Formula; Symmetry; Method; Energetic preference for ferromagnetism over the lowest-lying alternative ordering [meV per magnetic atom]
Si2Co12Sb7; P2_1/m; ML-DFT (r2SCAN); 0
GdSn22SbO48; Cm; ML-DFT (r2SCAN); 1